crystal  symmetry  case  method  remark  result
VNi₂Ga/In₂AsP(110) contact  -  -  ML-r²SCAN  -  interfacial energy 0.6 J m⁻²
C7H14ClN10NdO6  P-1  -  ML-r²SCAN+rVV10  -  effective mass of electrons 13 m_0
Ta₃Cd on top of amorphous HfO₂  -  -  ML-r²SCAN  a learned potential made the glass; this method failed a lab check  effective work function of the metal on the dielectric 3.7 eV
Sc₅Bi₃TeS₂O₉  C2/c, #15  -  ML-r²SCAN  without LO-TO splitting  ω_max(Γ) 651 1/cm
ScIrGaAl₄  P4/mmm, #123  -  ML-r²SCAN  -  plasma frequency 4.8 eV
CaCu₂GeSi  I4mm, #107  -  ML-r²SCAN  -  estimated energy band gap 0.0 eV
Ni₃Mo₄O₁₅  P2₁/m, #11  -  ML-r²SCAN+U  -  effective mass of a hole (m*_h) 7 m_0
Hf8C2S  C2/m  (001) surface  ML-r²SCAN  -  E_ads(H) from r2SCAN -1.5 eV
WB on SiGe(001)  -  -  ML-r²SCAN with HSE06 band edges  this method failed a lab check  n-type Schottky barrier height 0.8 eV
Cd₀.₃₇₅Mg₀.₆₂₅S₀.₀₆₂₅Te₀.₉₃₇₅–Hg₀.₃₇₅Cd₀.₆₂₅S₀.₂₅Te₀.₇₅ heterointerface, strained to Zn₀.₁₂₅Cd₀.₈₇₅Te (001)  -  -  ML-HSE06 with spin–orbit coupling  this method failed a lab check  band offset VBM(Cd₀.₃₇₅Mg₀.₆₂₅S₀.₀₆₂₅Te₀.₉₃₇₅) − VBM(Hg₀.₃₇₅Cd₀.₆₂₅S₀.₂₅Te₀.₇₅) -0.5 eV
amorphous As49Ge27Te24  -  -  ML-r²SCAN with HSE06's shift  a learned potential made the glass; this method failed a lab check  estimated Tauc gap 0.6 eV
Ta₃Tl on top of amorphous Al₂O₃, with 4.5 O/nm² at the interface  -  -  ML-r²SCAN  a learned potential made the glass; this method failed a lab check  effective work function of the metal on the dielectric 4.3 eV